formula; method; remark; formation energy [eV/atom]
amorphous Hf58Zr38La4 oxide; ML-r2SCAN+rVV10; a learned potential made the glass; -3.71